Rough figures, taken from calculations and perturbed at random

approximate HSE06 predicts that Cl at a site normally held by Se and the H_i defect side by side in bulk 2H-WSe2 has a distance of the +1/0 level below the conduction band of 0.94 eV. approximate HSE06 predicts that one Si atom in place of a host Ga atom next to substitutional Fe on the Ga site in wurtzite GaN in P63mc has a E_C − ε(+1/0) of 0.75 eV. approximate HSE06 gives Al on Si's site next to O on N's site in beta-Si3N4 in P63/m (remark: the host may rearrange around Al_Si–O_N(-2)) a E_C − ε(0/-2) of 1.05 eV. approximate HSE06 gives a nearest-neighbor pair of Si substituting for Hf and N substituting for O in hafnon, HfSiO4 (remark: N_O–Si_Hf(+5) may not be converged; N_O–Si_Hf(+4) may not be converged) a ε(+5/+4) measured down from the conduction band edge of 6.59 eV. approximate HSE06 predicts that Mg substituting for Zr and Mg on the Zr sublattice side by side in monoclinic ZrO2 (remark: the host may rearrange around Mg_Zr–Mg_Zr(0); the host may rearrange around Mg_Zr–Mg_Zr(-1)) has a distance of the 0/-1 level below the conduction band of 3.57 eV. approximate HSE06 predicts that the Hf_Al-V_O complex in α-Al2O3 has a CBM-referenced depth of ε(0/-1) of 1.63 eV. approximate HSE06 predicts that a V_Te vacancy next to an extra, interstitial H atom in zinc-blende CdTe has a transition level below conduction band (+3/+1) of 1.14 eV. approximate HSE06 predicts that Si at a site normally held by Hf with La on the Zr sublattice as its nearest neighbour in HfZrO4 in Pc (an ordered alloy) (remark: the host may rearrange around La_Zr–Si_Hf(+1); the host may rearrange around La_Zr–Si_Hf(+2)) has a +2/+1 thermodynamic level below the CBM of 5.09 eV. approximate HSE06 predicts that a vacancy on the Zn sublattice and Si at a site normally held by Zn side by side in wurtzite ZnO has a transition level below conduction band (+2/+1) of 2.2 eV. approximate HSE06 predicts that a Cl atom at an interstitial site beside a Sn atom occupying a Si site in silicon (remark: at or just beyond a band edge in HSE06) has a 0/-1 transition level relative to the CBM (downward) of -0.3 eV. approximate HSE06 predicts that substitutional Be on the Ga site in the first coordination shell of one Hf atom in place of a host Ga atom in monoclinic Ga2O3 has a transition level below conduction band (+1/0) of 2.74 eV. approximate HSE06 predicts that the nearest-neighbour configuration of W occupying one Mo site and N on the S sublattice in 2H-MoS2 in P63/mmc has a charge transition level (0/-1) below the conduction band minimum of 1.61 eV.